ML-r2SCAN gives BaNbCuNiGe4 (P4mm) a formation enthalpy of -0.31 eV per atom.
ML-r2SCAN gives HfTi7Bi16 (R3m) a formation enthalpy of -0.15 eV per atom.